Estimated by a model fitted to DFT

Compound & Theory & Remark & Work of separation [J/m²] \\
\hline
NaMgF3(001) covered by LaTaO4(100) & ML-r²SCAN+rVV10 & - & 0.9 \\
K2PtCl4(001) covered by LiOH(001) & ML-r²SCAN+rVV10 & - & 0.3 \\
cubic ZnS(110) covered by Y3Ge5(001) & ML-r²SCAN+rVV10 & this method failed a lab check: work of separation & 0.8 \\
Ho(10-10) covered by Ti3AlC(100) & ML-r²SCAN+rVV10 & - & 2.7 \\
P42/mnm MgSb2O6(001) on Cmc21 Ag2GeS3(110) & ML-r²SCAN+rVV10 & - & 1.4 \\
interface between Al(001) and Si-terminated CoSi(111) (FeSi type) & ML-r²SCAN+rVV10 & this method has passed no lab check, and failed one on pairs that react & 3.1 \\
Cu2ZnSiTe4(103) covered by Ta2C(0001) & ML-r²SCAN+rVV10 & this method failed a lab check: work of separation & 2.6 \\
I4/mmm VNi3(001) on I4/m Ti5Se4(110) & ML-r²SCAN+rVV10 & - & 2.3 \\
P213 PdGa(100) on P213 RhSi(111) & ML-r²SCAN+rVV10 & - & 2.9 \\
Immm CsO(011) on Pna21 ZnSiN2(100) & ML-r²SCAN+rVV10 & - & 0.5 \\
Nb(110) on GeO2(101) (rutile structure) & ML-r²SCAN+rVV10 & this method failed a lab check: a work of adhesion's change between two substrates & 4.5 \\
Ar(111) covered by TaSb2(20-1) & ML-r²SCAN+rVV10 & this method failed a lab check: work of separation & 0.1 \\
K2SO4(100) covered by Ba3As2O8(0001) & ML-r²SCAN+rVV10 & - & 0.7 \\
Ag3Sn(100) covered by Ag(111) & ML-r²SCAN+rVV10 & - & 2.1 \\
MnGa(001) covered by V3B2(201) & ML-r²SCAN+rVV10 & - & 4.5 \\
C2/m TaAs2(20-1) on I41/a HfGeO4(001) & ML-r²SCAN+rVV10 & this method failed a lab check: work of separation & 0.9 \\
Ru2Si(010) covered by MgB2(10-11) & ML-r²SCAN+rVV10 & - & 3.6 \\
Zn(0001) on HfC(001) (rock salt structure) & ML-r²SCAN+rVV10 & this method has passed no lab check, and failed one on pairs that react & 1.8 \\
interface between Li(110) and Ti-terminated Ti2SnC(0001) (211 MAX type) & ML-r²SCAN+rVV10 & this method has passed no lab check, and failed one on pairs that react & 2 \\
interface between Ti(0001) and C(111) (diamond structure) & ML-r²SCAN+rVV10 & this method failed its lab check & 3.5 \\
LiTl(110) covered by HoAs(100) & ML-r²SCAN+rVV10 & - & 1 \\
Si(110) covered by ZrRu(110) & ML-r²SCAN+rVV10 & this method failed a lab check: work of separation & 3.8 \\
I4/mcm Hf2Ge(101) on I-42d ZnGeP2(100) & ML-r²SCAN+rVV10 & this method failed a lab check: work of separation & 2.3 \\
Fm-3m HfC(100) on I4/mmm TiGa3(001) & ML-r²SCAN+rVV10 & - & 2.4 \\
La(001) on Al2O3(100) (β-gallia structure) & ML-r²SCAN+rVV10 & this method failed a lab check: a work of adhesion's change between two substrates & 0.6 \\
interface between Cu(111) and V2C(111) (ζ-Fe2N type) & ML-r²SCAN+rVV10 & this method has passed no lab check, and failed one on pairs that react & 3.2 \\
AgSbF6(110) covered by Fe(110) & ML-r²SCAN+rVV10 & this method failed a lab check: work of separation & 1.2 \\
TaNi3(100) covered by Au(111) & ML-r²SCAN+rVV10 & - & 3.5 \\
CuTe(001) covered by Ir3Si4(100) & ML-r²SCAN+rVV10 & - & 0.8 \\
B6As(01-12) covered by AgScO2(0001) & ML-r²SCAN+rVV10 & - & 1.9 \\
Pt3Ge(101) covered by CoSi2(110) & ML-r²SCAN+rVV10 & - & 3.5 \\
BaMgF4(010) covered by GeS(001) & ML-r²SCAN+rVV10 & - & 0.2 \\